Surrogate-model predictions

{"compound": "FeCo(110) [Pm-3m]/YSi2(10-10) [P6/mmm]", "method": "ML-predicted r2SCAN+rVV10", "interface separation energy [J/m²]": 3.26}
{"compound": "Pt2Si3(0001) [P6_3/mmc]/InSe(0001) [P6_3/mmc]", "method": "ML-predicted r2SCAN+rVV10", "remark": "this method failed a lab check: work of separation", "interface separation energy [J/m²]": 0.8}
{"compound": "FeRh(110) [Pm-3m]/BiI3(01-12) [R-3]", "method": "ML-predicted r2SCAN+rVV10", "remark": "this method failed a lab check: work of separation", "interface separation energy [J/m²]": 1.2}
{"compound": "Fm-3m Ag(100) on Pnnm InS(101)", "method": "ML-predicted r2SCAN+rVV10", "remark": "this method failed a lab check: work of separation", "interface separation energy [J/m²]": 1.02}
{"compound": "HoTe(100) [Fm-3m]/LiAlGe(110) [F-43m]", "method": "ML-predicted r2SCAN+rVV10", "remark": "this method failed a lab check: work of separation", "interface separation energy [J/m²]": 0.95}
{"compound": "BaTiO3(11-20) [R3m]/NaLuS2(0001) [R-3m]", "method": "ML-predicted r2SCAN+rVV10", "interface separation energy [J/m²]": 0.56}
{"compound": "Tc(0001) [P6_3/mmc]/CoSi2(111) [Fm-3m]", "method": "ML-predicted r2SCAN+rVV10", "interface separation energy [J/m²]": 4.18}
{"compound": "F-43m CuI(111)B on R-3m Bi2Se3(0001)", "method": "ML-predicted r2SCAN+rVV10", "interface separation energy [J/m²]": 0.24}
{"compound": "V(110) on KMgF3(110) (cubic perovskite structure)", "method": "ML-predicted r2SCAN+rVV10", "remark": "this method failed a lab check: a work of adhesion's change between two substrates", "work of interfacial separation per unit area [J/m²]": 0.8}
{"compound": "Bi(0001)/NaCl(001) (rock salt structure) interface", "method": "ML-predicted r2SCAN+rVV10", "remark": "this method failed a lab check: a work of adhesion's change between two substrates", "work of interfacial separation per unit area [J/m²]": 0.22}
{"compound": "HfH2(101) [I4/mmm]/Nb3Si(110) [P4_2/n]", "method": "ML-predicted r2SCAN+rVV10", "interface separation energy [J/m²]": 3.33}
{"compound": "ScAl3(110) [Pm-3m]/YbPd(111) [Pm-3m]", "method": "ML-predicted r2SCAN+rVV10", "interface separation energy [J/m²]": 3.17}
{"compound": "Si(100) [Fd-3m]/RbLaO2(0001) [R-3m]", "method": "ML-predicted r2SCAN+rVV10", "interface separation energy [J/m²]": 0.46}
{"compound": "Sc3InN(110) [Pm-3m]/YTaO4(11-1) [P2/c]", "method": "ML-predicted r2SCAN+rVV10", "remark": "this method failed a lab check: work of separation", "interface separation energy [J/m²]": 1.71}
{"compound": "Ni(111) [Fm-3m]/LiGa(111) [Fd-3m]", "method": "ML-predicted r2SCAN+rVV10", "interface separation energy [J/m²]": 2.31}
{"compound": "TmAu(100) [Pm-3m]/BP(110) [F-43m]", "method": "ML-predicted r2SCAN+rVV10", "remark": "this method failed a lab check: work of separation", "interface separation energy [J/m²]": 2.85}
{"compound": "Co2FeAl(100) [Fm-3m]/Fe2B(101) [I4/mcm]", "method": "ML-predicted r2SCAN+rVV10", "interface separation energy [J/m²]": 3.74}
{"compound": "TiC(100) [Fm-3m]/Rb2SnCl6(100) [Fm-3m]", "method": "ML-predicted r2SCAN+rVV10", "remark": "this method failed a lab check: work of separation", "interface separation energy [J/m²]": 0.23}
{"compound": "Pm-3n W(110) on I4/mcm Fe2B(001)", "method": "ML-predicted r2SCAN+rVV10", "interface separation energy [J/m²]": 5.2}
{"compound": "MgTe(11-20) [P6_3mc]/CaCO3(10-14) [R-3c]", "method": "ML-predicted r2SCAN+rVV10", "interface separation energy [J/m²]": 0.42}
{"compound": "Cu3Al(021) [Pmmn]/BaS3(100) [P-42_1m]", "method": "ML-predicted r2SCAN+rVV10", "remark": "this method failed a lab check: work of separation", "interface separation energy [J/m²]": 1.59}
{"compound": "Nb4N5(100) [I4/m]/LaPb3(100) [Pm-3m]", "method": "ML-predicted r2SCAN+rVV10", "interface separation energy [J/m²]": 1.8}
{"compound": "P63/mmc Ti2GaN(0001) on Pnma BaH2(001)", "method": "ML-predicted r2SCAN+rVV10", "remark": "this method failed a lab check: work of separation", "interface separation energy [J/m²]": 1.49}
{"compound": "Ce(111) on Ni2Si(100) (Co2Si structure)", "method": "ML-predicted r2SCAN+rVV10", "remark": "this method has passed no lab check, and failed one on pairs that react", "work of interfacial separation per unit area [J/m²]": 3.37}